Machine-learning estimates, not calculations

With surrogate r2SCAN+rVV10, we obtain for P4/mbm Nb3Si2(110) on R-3m Ge4As2Te7(0001) (remark: this method failed a lab check: work of separation) an ideal work of separation (W_sep) of 1.7 J/m2.
Calculations on P63/mmc Os(0001) on I4/mcm Zr2Ni(101) with surrogate r2SCAN+rVV10 yield an ideal work of separation (W_sep) of 4.7 J/m2.